Rough figures, taken from calculations and perturbed at random.

Next is gallium substituted for germanium or silicon at the interface of Ge grown on Si(001) (1.69×10¹⁴ per cm²), where approximate DFT-HSE06 puts the interface segregation energy E_seg with respect to bulk Ge at 0.1 eV.
The predicted interface segregation energy E_seg with respect to bulk Si for Cl as an interstitial at the interface of Si0.5Ge0.5 on Si(110) (0.6×10¹⁴ per cm²) (remark: the alloy is an ordered stand-in), using approximate DFT-r2SCAN, is about -0.2 eV.
For the bulk-to-interface segregation energy ΔE_seg (In0.5Al0.5As bulk reference) of the Fe-for-Al or Fe-for-In substitution at the heterointerface of In0.5Al0.5As on (001)-oriented InP (1.43×10¹⁴ per cm²), approximate DFT-r2SCAN yields -0.10 eV.
Result for substitutional N on the As site at the In0.5Al0.5As/In0.5Ga0.5As(001) interface (1.44×10¹⁴ per cm²), approximate DFT-HSE06 level, bulk-to-interface segregation energy ΔE_seg (In0.5Ga0.5As bulk reference): -0.7 eV.
The bulk-to-interface segregation energy ΔE_seg (Al0.5Ga0.5As bulk reference) that approximate DFT-r2SCAN assigns to the Fe-for-Al or Fe-for-Ga substitution at the heterointerface of Al0.5Ga0.5As on (001)-oriented GaAs (1.56×10¹⁴ per cm²) is about -0.05 eV.
Note that the approximate DFT-HSE06 interface segregation energy E_seg with respect to bulk Si for interstitial bromine at the interface of silicon grown on (001)-oriented Si0.75Ge0.25 (1.66×10¹⁴ per cm²) (remark: the alloy is an ordered stand-in) is about 0.0 eV.
We consider substitutional Tl on Ge or Si sites at the Si/Si0.75Ge0.25(001) heterointerface (0.83×10¹⁴ per cm²) (remark: the alloy is an ordered stand-in), for which the approximate DFT-r2SCAN interface segregation energy E_seg with respect to bulk Si is -0.1 eV.
At the approximate DFT-r2SCAN level, the bulk-to-interface segregation energy ΔE_seg (Si0.5Ge0.5 bulk reference) for the Si0.5Ge0.5/Si(110) heterojunction with Te on an interfacial Ge or Si site (1.19×10¹⁴ per cm²) (remark: the alloy is an ordered stand-in) is 0.06 eV.
Checked the approximate DFT-HSE06 bulk-to-interface segregation energy ΔE_seg (In0.5Ga0.5P bulk reference) for N in place of P at the interface of In0.5Al0.5P on In0.5Ga0.5P(001) (1.55×10¹⁴ per cm²) and got -0.6 eV.
Applied to Sb in place of Ge or Si at the interface of Ge on Si(110) (1.59×10¹⁴ per cm²), approximate DFT-r2SCAN gives the interface segregation energy E_seg with respect to bulk Si as 0.0 eV.
We consider indium substituted for germanium or silicon at the interface of Ge grown on Si(001) (1.69×10¹⁴ per cm²), for which the approximate DFT-r2SCAN interface segregation energy E_seg with respect to bulk Si is about -0.49 eV.
The approximate DFT-HSE06 number for the interface segregation energy E_seg with respect to bulk Ge of the Na interstitial at the interface between Ge and the Si(110) substrate (1.59×10¹⁴ per cm²) is about 0.05 eV.
Using approximate DFT-r2SCAN, we find that the bulk-to-interface segregation energy ΔE_seg (GaN bulk reference) for substitutional Sb on the N site at the Al0.25Ga0.75N/GaN(0001) interface (2.85×10¹⁴ per cm²) is about -0.06 eV.
For interstitial sodium at the interface of Si0.75Ge0.25 grown on (001)-oriented silicon (1.69×10¹⁴ per cm²) (remark: the alloy is an ordered stand-in), approximate DFT-HSE06 gives the bulk-to-interface segregation energy ΔE_seg (Si0.75Ge0.25 bulk reference) as 0.04 eV.
For reference, the approximate DFT-HSE06 bulk-to-interface segregation energy ΔE_seg (Si0.75Ge0.25 bulk reference) for the Si0.75Ge0.25/Si(001) heterojunction with Al on an interfacial Ge or Si site (1.69×10¹⁴ per cm²) (remark: the alloy is an ordered stand-in) is 0.06 eV.
Question: For phosphorus substituted for germanium or silicon at the interface of Ge grown on Si(001) (1.69×10¹⁴ per cm²), what is the interface segregation energy E_seg with respect to bulk Si in approximate DFT-HSE06? Answer: 0.1 eV.
Approximate DFT-r2SCAN puts the bulk-to-interface segregation energy ΔE_seg (In0.5Ga0.5As bulk reference) for the Sn-for-Ga or Sn-for-In substitution at the heterointerface of In0.5Ga0.5As on (001)-oriented InP (1.43×10¹⁴ per cm²) at about 0.07 eV.
Based on approximate DFT-r2SCAN, the interface segregation energy E_seg with respect to bulk Si for Br as an interstitial at the interface of GaP on Si(001) (0.84×10¹⁴ per cm²) is estimated at about 0.35 eV.
